compound & theory & n-SBH [eV] \\
\hline
Os(0001) on ZnO(11−20) (wurtzite structure) & ML-r2SCAN+rVV10 with HSE06 band edges & 0.21 \\